Surrogate-model predictions

{"compound": "Al3Sc (111)/PbF2 (111) stack", "method": "ML-r²SCAN+rVV10", "remark": "this method failed a lab check: a work of adhesion's change between two substrates", "ideal work of separation [J/m^2]": 1}
{"compound": "Pb (111)/GaN (11−20) stack", "method": "ML-r²SCAN+rVV10", "remark": "this method failed its lab check", "ideal work of separation [J/m^2]": 0.8}
{"compound": "hexagonal NbGe2 (10-10)/tetragonal BaTe2 (112) interface", "method": "ML-r²SCAN+rVV10", "remark": "this method failed a lab check: work of separation", "ideal work of separation [J/m^2]": 1.59}
{"compound": "tetragonal Ti5Si4 (101)/orthorhombic Cs2P3 (001) interface", "method": "ML-r²SCAN+rVV10", "remark": "this method failed a lab check: work of separation", "ideal work of separation [J/m^2]": 0.45}
{"compound": "cubic ScPt3 (110)/orthorhombic Cu3Ge (001) interface", "method": "ML-r²SCAN+rVV10", "ideal work of separation [J/m^2]": 3.46}
{"compound": "hexagonal Ti (10-10)/orthorhombic ScAlN2 (010) [wurtzite (10-10)] interface", "method": "ML-r²SCAN+rVV10", "remark": "this method failed a lab check: work of separation", "ideal work of separation [J/m^2]": 2.91}
{"compound": "cubic TmMg (110)/trigonal Ta2N (11-2-1) interface", "method": "ML-r²SCAN+rVV10", "ideal work of separation [J/m^2]": 3.13}
{"compound": "cubic RbCl (100)/tetragonal ZnF2 (110) interface", "method": "ML-r²SCAN+rVV10", "ideal work of separation [J/m^2]": 0.39}
{"compound": "hexagonal NbGe2 (10-10)/cubic Mo3Ga (100) interface", "method": "ML-r²SCAN+rVV10", "ideal work of separation [J/m^2]": 4.4}
{"compound": "tetragonal InGaSb2 (100) [zincblende (110)]/cubic LaP (100) interface", "method": "ML-r²SCAN+rVV10", "ideal work of separation [J/m^2]": 0.86}
{"compound": "cubic ScSb (100)/orthorhombic DyCl3 (001) interface", "method": "ML-r²SCAN+rVV10", "remark": "this method failed a lab check: work of separation", "ideal work of separation [J/m^2]": 0.27}
{"compound": "tetragonal MoSi2 (110)/tetragonal Ti4O5 (101) interface", "method": "ML-r²SCAN+rVV10", "ideal work of separation [J/m^2]": 3.35}
{"compound": "tetragonal Hf2Si (001)/cubic TbNiSb (110) interface", "method": "ML-r²SCAN+rVV10", "remark": "this method failed a lab check: work of separation", "ideal work of separation [J/m^2]": 3.01}
{"compound": "RuAl(110) on LaB6(111) (calcium hexaboride structure)", "method": "ML-r²SCAN+rVV10", "remark": "this method has passed no lab check, and failed one on pairs that react", "ideal work of separation [J/m^2]": 2.6}
{"compound": "hexagonal AuSn (10-10)/orthorhombic Cr3C2 (001) interface", "method": "ML-r²SCAN+rVV10", "ideal work of separation [J/m^2]": 2.41}
{"compound": "orthorhombic CdP2 (110)/tetragonal SrZnF4 (001) interface", "method": "ML-r²SCAN+rVV10", "ideal work of separation [J/m^2]": 0.64}
{"compound": "orthorhombic Sr2Sn (100)/rhombohedral GaBO3 (10-14) interface", "method": "ML-r²SCAN+rVV10", "ideal work of separation [J/m^2]": 1.04}
{"compound": "cubic CuAu3 (100)/hexagonal NbN (10-10) interface", "method": "ML-r²SCAN+rVV10", "ideal work of separation [J/m^2]": 2.19}
{"compound": "tetragonal Sn (110)/tetragonal Zr5Te4 (110) interface", "method": "ML-r²SCAN+rVV10", "ideal work of separation [J/m^2]": 0.97}
{"compound": "cubic AlAs (110)/cubic BP (110) interface", "method": "ML-r²SCAN+rVV10", "ideal work of separation [J/m^2]": 1.45}
{"compound": "Fm-3m Ni(111) on Pm-3m HoTl(111)", "method": "ML-r²SCAN+rVV10", "ideal work of separation [J/m^2]": 2.93}
{"compound": "I4/mcm CuAl2(110) on Fddd TiSi2(001)", "method": "ML-r²SCAN+rVV10", "ideal work of separation [J/m^2]": 3.02}
{"compound": "cubic KBr (100)/trigonal CaSb2O6 (10-12) interface", "method": "ML-r²SCAN+rVV10", "ideal work of separation [J/m^2]": 0.42}
{"compound": "P-6m2 WC(10-11) on Cmce CoGe2(110)", "method": "ML-r²SCAN+rVV10", "ideal work of separation [J/m^2]": 3.83}